Estimates from a network trained on simulations for materials that may not exist (not first-principles results).

We ran ML-DFT-r2SCAN on RbBaTiAsO₆ [R3m] (remark: without LO-TO splitting) and found that its maximum zone-center phonon frequency (no LO-TO splitting) is 757 1/cm.
When a (100) slab of Ti₄TaN₄ (titanium tantalum nitride) [I4/m] is calculated with ML-DFT (LDA), the surface energy is 2.5 J/m^2.
When the (010) surface of MgZn2Te3 [Cc] is calculated with ML-DFT-r2SCAN, the surface energy is 0.3 J/m^2.
We ran ML-DFT-HSE06 on a (100) slab of Ra₂CaWO₆ (radium calcium tungsten oxide) [I4/m] (from the bulk band edges) and found that its ionisation energy is 6.6 eV.
When amorphous Al₂₅In₂₅Si₈Te₄₂ is calculated with ML-r²SCAN+rVV10 (remark: a learned potential made the glass), the E is 37 GPa.
When Mn solute in Ir at 650 K is calculated with ML-DFT-r2SCAN, the Gibbs energy of GB segregation is -0.2 eV.
We ran ML-r²SCANh on MgPbO3 [R3c] (remark: without LO-TO splitting) and found that its maximum zone-center phonon frequency (no LO-TO splitting) is 623 1/cm.
When Ca₄LaScTl₄O₁₃ [C222] (at 300 K) is calculated with ML-DFT-r2SCAN, the monoisotopic lattice thermal conductivity is 3.0 W/m-K.